{"formula": "barium palladium arsenide (Ba2Pd8As)", "sg": "No. 14", "xc": "ML-DFT (r2SCAN)", "interband imaginary permittivity ε″ at 1.5 eV": 23.0}
{"formula": "PdPt6Cu intermetallic", "sg": "No. 225", "xc": "ML-DFT (r2SCAN)", "interband imaginary permittivity ε″ at 1.5 eV": 28.9}
{"formula": "BaPtZn intermetallic", "sg": "No. 189", "xc": "ML-DFT (r2SCAN)", "interband imaginary permittivity ε″ at 1.5 eV": 20.3}
{"formula": "BeNbZnW", "sg": "Pmmm", "xc": "ML-DFT (r2SCAN)", "interband imaginary permittivity ε″ at 1.5 eV": 25.7}
{"formula": "Sc4SnSbN", "sg": "No. 63", "xc": "ML-DFT (r2SCAN)", "interband imaginary permittivity ε″ at 1.5 eV": 13.1}
{"formula": "Cu4Ni8Ge3Ru", "sg": "No. 217", "xc": "ML-DFT (r2SCAN)", "interband imaginary permittivity ε″ at 1.5 eV": 28.3}
{"formula": "La3RhCu2Mg3 intermetallic", "sg": "No. 189", "xc": "ML-DFT (r2SCAN)", "interband imaginary permittivity ε″ at 1.5 eV": 20.7}
{"formula": "barium copper selenide (BaCuSe2)", "sg": "No. 129", "xc": "ML-r2SCAN+rVV10", "interband imaginary permittivity ε″ at 1.5 eV": 1.81}